crystal & symmetry & case & functional & result \\
\hline
Hf2TiN4 & P4122 & at 300 K & ML-r2SCAN+rVV10 & isotopically pure lattice thermal conductivity 6.9 W/(m K) \\
NaLaSeS & R3m, no. 160 & temperature: 300 & ML-r2SCAN+rVV10 & mean lattice thermal conductivity with one isotope of each element at 300 K by the Boltzmann equation in r2SCAN 2.79 W/(m K) \\
CdZnSeS & Pmn21 & at 300 K & ML-r2SCAN+rVV10 & isotopically pure lattice thermal conductivity 7.4 W/(m K) \\
InCuSi5P3 & Cmme & - & ML-DFT (r2SCAN) & mean lattice thermal conductivity with one isotope of each element at 300 K by the Boltzmann equation in r2SCAN 7.7 W/(m K) \\
FeIn$_2$GaO$_6$ & P4$_2$mc, no. 105 & at 300 kelvin & ML-DFT (r2SCAN) & isotopically pure lattice thermal conductivity 12.7 W/(m K) \\
MnP$_2$S$_6$ & C2, no. 5 & at 300 kelvin & ML-r2SCAN+rVV10 & isotopically pure lattice thermal conductivity 10.5 W/(m K) \\
Cu4HgBeSn2S8 & C2 & at 300 K & ML-DFT (r2SCAN) & isotopically pure lattice thermal conductivity 2.03 W/(m K) \\
Zn$_3$CdHg$_4$Te$_2$Se$_6$ & P1, no. 1 & at 300 kelvin & ML-r2SCAN+rVV10 & isotopically pure lattice thermal conductivity 0.57 W/(m K) \\
KCeAsS$_4$ & C2/m, no. 12 & at 300 kelvin & ML-r2SCAN+rVV10 & isotopically pure lattice thermal conductivity 0.98 W/(m K) \\
Cu$_2$NiSn$_3$S$_8$ & P-6, no. 174 & - & ML-DFT (r2SCAN) & mean lattice thermal conductivity with one isotope of each element at 300 K by the Boltzmann equation in r2SCAN 4.8 W/(m K) \\
K4CdIn12Sb6P4 & I-43m & temperature: 300 & ML-DFT (r2SCAN) & mean lattice thermal conductivity with one isotope of each element at 300 K by the Boltzmann equation in r2SCAN 1.62 W/(m K) \\
Cs$_2$LiAuO$_3$ & P2$_1$3, no. 198 & temperature: 300 & ML-DFT (r2SCAN) & mean lattice thermal conductivity with one isotope of each element at 300 K by the Boltzmann equation in r2SCAN 0.87 W/(m K) \\